thallium hexachloroplatinate (111)/silicon (111) heterostructure, fit 3
functional: ML-r2SCAN+rVV10 with HSE06 band edges
valence offset (film less substrate): -1.15 eV

P-1 CaGe2O5(010) on Fd-3m C(110)
functional: ML-r2SCAN+rVV10 with HSE06 band edges
valence offset (film less substrate): -2.11 eV